compound, method, remark, work of separation [J/m²]
Re(0001)/SnO2(101) interface, ML-r²SCAN+rVV10, this method failed a lab check, 2.68
K(110)/HfSiO4(101) interface, ML-r²SCAN+rVV10, this method failed a lab check, 0.88
Pt(001)/ZrN(110) interface, ML-r²SCAN+rVV10, this method failed a lab check, 4.33
W(110)/HfSi2(101) interface, ML-r²SCAN+rVV10, this method failed a lab check, 4.21